Surrogate-model predictions

compound	case	theory	remark	transition level below conduction band (+1/0) [eV]
α-Ge	(Liᵢ–Nᵢ) defect complex	ML-estimated HSE06	shallow levels aren't counted	0.67